According to ML-r²SCAN+rVV10 with HSE06 band edges, rhombohedral LaCuO₂ (112̄0) covered by orthorhombic Rb₂PtS₂ (011), lattice match 2 has a valence-band edge of the film above that of the substrate of 0.83 eV.

According to ML-r²SCAN+rVV10 with HSE06 band edges, cubic RuSi (100) covered by orthorhombic Sr₂GeSe₄ (010) has a valence-band edge of the film above that of the substrate of -1.21 eV.

At the ML-r²SCAN+rVV10 with HSE06 band edges level, orthorhombic MgB₄ (001) covered by trigonal SnS₂ (0001) shows a valence-band edge of the film above that of the substrate of -1.74 eV.

At the ML-r²SCAN+rVV10 with HSE06 band edges level, orthorhombic RuSb₂ (110) covered by tetragonal Sr₂ZnN₂ (001) shows a valence-band edge of the film above that of the substrate of 0.13 eV.

According to ML-r²SCAN+rVV10 with HSE06 band edges, SnSe (100) [Pnma] covered by TiO₂ (101) [P4₂/mnm], lattice match 2 has a valence-band edge of the film above that of the substrate of -2.68 eV.

At the ML-r²SCAN+rVV10 with HSE06 band edges level, tetragonal Si₃Ge (110) [diamond structure (100)] covered by rhombohedral MgPdF₆ (011̄2) shows a valence-band edge of the film above that of the substrate of -3.17 eV.

At the ML-r²SCAN+rVV10 with HSE06 band edges level, tetragonal RuIn₃ (100) covered by tetragonal ZrO₂ (100) shows a valence-band edge of the film above that of the substrate of -3.87 eV.

At the ML-r²SCAN+rVV10 with HSE06 band edges level, hexagonal InN (101̄0) covered by cubic PtP₂ (110) shows a valence-band edge of the film above that of the substrate of 0.66 eV.

According to ML-r²SCAN+rVV10 with HSE06 band edges, rhombohedral CuAlO₂ (011̄2) covered by monoclinic InGa₃N₄ (010) [wurtzite (11-20)] has a valence-band edge of the film above that of the substrate of -0.35 eV.

According to ML-r²SCAN+rVV10 with HSE06 band edges, Fm-3m BaF2(110) on F-43m InP(100) has a valence-band edge of the film above that of the substrate of -5.04 eV.

According to ML-r²SCAN+rVV10 with HSE06 band edges, tetragonal ThOS (001) covered by tetragonal Cu₂ZnGeS₄ (001) has a valence-band edge of the film above that of the substrate of 1.25 eV.

According to ML-r²SCAN+rVV10 with HSE06 band edges, trigonal Ho₂O₂Se (0001) covered by orthorhombic Ca₂Ge (100) (remark: 4f levels left out) has a valence-band edge of the film above that of the substrate of 2.33 eV.

At the ML-r²SCAN+rVV10 with HSE06 band edges level, monoclinic SrAl₄O₇ (100) covered by orthorhombic LaGaO₃ (001) shows a valence-band edge of the film above that of the substrate of 0.04 eV.

At the ML-r²SCAN+rVV10 with HSE06 band edges level, cubic SrSe (100) covered by trigonal BaMg₂Sb₂ (101̄1) shows a valence-band edge of the film above that of the substrate of 1.53 eV.

According to ML-r²SCAN+rVV10 with HSE06 band edges, hexagonal AlN (112̄0) covered by tetragonal AgYTe₂ (001) has a valence-band edge of the film above that of the substrate of 2.09 eV.

According to ML-r²SCAN+rVV10 with HSE06 band edges, cubic AlAs (110) covered by orthorhombic RuP₂ (101), lattice match 2 has a valence-band edge of the film above that of the substrate of 0.40 eV.

At the ML-r²SCAN+rVV10 with HSE06 band edges level, Cmce Ta3I7(001) on F-43m GaAs(111)A, fit 2 shows a valence-band edge of the film above that of the substrate of -0.87 eV.

At the ML-r²SCAN+rVV10 with HSE06 band edges level, P213 RuGe(110) on P63/mmc MoSe2(0001) shows a valence-band edge of the film above that of the substrate of 0.51 eV.

According to ML-r²SCAN+rVV10 with HSE06 band edges, orthorhombic LaFeO₃ (110) covered by orthorhombic CaTiO₃ (100) has a valence-band edge of the film above that of the substrate of -1.07 eV.

At the ML-r²SCAN+rVV10 with HSE06 band edges level, orthorhombic Cu₂HgSiSe₄ (010) covered by hexagonal ZnO (101̄0) shows a valence-band edge of the film above that of the substrate of -1.34 eV.

At the ML-r²SCAN+rVV10 with HSE06 band edges level, I-42d MgGeP2(001) on Cmm2 V2MoO8(010) shows a valence-band edge of the film above that of the substrate of 1.18 eV.

At the ML-r²SCAN+rVV10 with HSE06 band edges level, Pmc21 AlInN2(110) [wurtzite (10-10)] on F-43m CdTe(110) shows a valence-band edge of the film above that of the substrate of -1.05 eV.

At the ML-r²SCAN+rVV10 with HSE06 band edges level, tetragonal AgAlSe₂ (101) covered by cubic BaF₂ (110) shows a valence-band edge of the film above that of the substrate of -3.61 eV.

At the ML-r²SCAN+rVV10 with HSE06 band edges level, cubic SrTiO₃ (110) covered by rhombohedral MgAl₂Se₄ (0001), lattice match 4 shows a valence-band edge of the film above that of the substrate of 1.73 eV.